tetragonal CaNi4Sb2 (space group I4/mcm, tetragonal)
functional: ML-r2SCAN
heat of formation with spin-orbit effects included: -0.3 eV atom⁻¹